Learned estimates of DFT results for real and hypothetical materials.

[ML-r²SCANh] Ag2WN4 [C2/m, No. 12] (remark: without LO-TO splitting): top optical phonon = 1279 cm⁻¹
[ML-r²SCAN+U] CdCu9Ni2F24 [Ama2, No. 40] (remark: without LO-TO splitting): top optical phonon = 567 cm⁻¹
[ML-r2SCAN] Sc4MnFeAs2P [Pnma, No. 62] (remark: without LO-TO splitting): top optical phonon = 352 cm⁻¹
[ML-HSE06+D3] ScSb [F-43m, No. 216] (remark: without LO-TO splitting): top optical phonon = 235 cm⁻¹
[ML-r²SCAN+rVV10] CdTe [R3m, No. 160] (remark: without LO-TO splitting): top optical phonon = 150 cm⁻¹
[ML-r²SCAN+U+rVV10] Sb2TiBr8 [C2/c, No. 15] (remark: without LO-TO splitting): top optical phonon = 267 cm⁻¹
[ML-r2SCAN] BaCu2O4 [Pmna, No. 53] (remark: without LO-TO splitting): top optical phonon = 679 cm⁻¹
[ML-r2SCAN] NiCO [I-4m2, No. 119] (remark: without LO-TO splitting): top optical phonon = 1945 cm⁻¹